Learned estimates of DFT results for possibly hypothetical materials.

compound & functional & remark & result \\
\hline
K(110) on an α-cristobalite-structured SiO$_2$(001) substrate & ML-r2SCAN+rVV10 & - & interface spacing 1.09 Å \\
amorphous Si$_{0.64}$Al$_{0.31}$B$_{0.05}$O$_{0.817}$N$_{0.669}$ & ML-r2SCAN+rVV10 & a learned potential made the glass & average coordination number of the cations 4.02 \\